We used a machine-learned model to estimate what the named method would give for every value below; these are not calculations or measurements. Some random noise has been added.

As for the Ta2Si/Si(001) heterointerface hosting Ga on a host lattice site (remark: an idealized interface), the interface segregation energy (lowest-energy interface site minus semiconductor bulk site) with ML-r2SCAN comes out at -0.9 eV.
ML-r2SCAN predicts the energy of segregation (dopant at the optimal interface site minus dopant in the semiconductor) for the NiAs/SiGe(001) interface with the Cl interstitial (remark: an idealized interface) to be about -3.6 eV.
With exchange and correlation described by ML-r2SCAN, the segregation energy for a substitutional B atom at the interface of SiGe(001) with an overlayer of amorphous Dy0.9Si0.1O1.55 (remark: an idealized interface; a learned potential made the glass) is about -0.5 eV.
With ML-r2SCAN, the segregation energy (dopant energy at the best interface site minus that inside the semiconductor) for the Nb3Pt (relaxed from COD 1538015)/Si(001) heterointerface hosting an interstitial S atom (remark: an idealized interface) is -2.8 eV.
The ML-r2SCAN bulk-to-interface transfer energy (dopant energy at the best interface site minus that in the semiconductor) for amorphous Sc0.9Si0.1O1.55 on Ge(001) with the Hf_i defect at the interface (remark: an idealized interface; a learned potential made the glass) is -6.8 eV.
For the Nb_i defect at the interface that SiGe(001) forms with amorphous HfO1.22N0.52 (remark: an idealized interface; a learned potential made the glass), ML-r2SCAN gives the interface segregation energy as -1.3 eV.
